Estimates for ideal, clean interfaces

formula; theory; remark; interface separation energy [J/m2]
orthorhombic Sr₂SnS₄(100)/tetragonal BaZrN₂(001); ML-r²SCAN+rVV10; -; 0.7
Pm-3m ThTe(110) on Fm-3m Mg2Si(110); ML-r²SCAN+rVV10; this method failed a lab check: work of separation; 1.1
cubic ZrRu(110)/orthorhombic CuSe₂(101); ML-r²SCAN+rVV10; -; 3.1
tetragonal MgGeAs₂(001)/tetragonal Ba₄As₂O(001); ML-r²SCAN+rVV10; -; 1.1
hexagonal Mg(0001)/orthorhombic Zr₂Se(010); ML-r²SCAN+rVV10; -; 1.6
Pmc21 AlGaN2(100) [wurtzite (11-20)] on Pnma NdGaO3(100); ML-r²SCAN+rVV10; -; 2.4
cubic Ti₃InN(100)/trigonal Ta₂C(0001); ML-r²SCAN+rVV10; -; 4.2
I4/mmm Hf3Te2(001) on P63/mmc Tc(10-10); ML-r²SCAN+rVV10; -; 1.6